Values estimated by a neural network for possibly hypothetical materials.

- triclinic Sc$_3$InSi$_2$Ag$_4$S$_{12}$ [P$\bar{1}$]: ML-DFT (r2SCAN) hole effective mass 2.0 m_e
- monoclinic Sr(O$_2$)F [Cm]: ML-DFT (r2SCAN) hole effective mass 5 m_e
- triclinic C$_{12}$H$_{12}$CdN$_{12}$ [P$\bar{1}$]: ML-r²SCAN+rVV10 hole effective mass 12 m_e
- monoclinic ZnI$_3$ [C2/m]: ML-r²SCAN+rVV10 hole effective mass 1.6 m_e
- triclinic Se$_9$H$_{18}$Cl$_4$F$_3$O$_2$P$_3$ [P$\bar{1}$]: ML-r²SCAN+rVV10 hole effective mass 8 m_e
- orthorhombic Ba$_4$GaON$_3$ [Pbca]: ML-DFT (r2SCAN) hole effective mass 2.8 m_e
- cubic Na$_6$MgF$_8$ [Fm$\bar{3}$m]: ML-DFT (r2SCAN) hole effective mass 14 m_e
- trigonal Fr$_3$H$_2$Cl [P$\bar{3}$m1]: ML-r²SCAN+rVV10 hole effective mass 1.6 m_e
- Mg5Ag2Sb4 [P-1]: ML-r²SCAN+rVV10 hole effective mass 0.30 m_e
- tetragonal lanthanum vanadate (LaVO$_4$) [I4$_1$/amd]: ML-r²SCAN+rVV10, without spin-orbit coupling, averaged at 300 K, over all directions ⟨m$_h$*⟩ 4 m_e
- cubic GaAlSe$_3$ [Fd$\bar{3}$]: ML-r²SCAN+rVV10, averaged at 300 K ⟨m$_h$*⟩ 0.9 m_e
- rhombohedral Ca$_2$HfZrO$_6$ [R3]: ML-DFT (r2SCAN) hole effective mass 4 m_e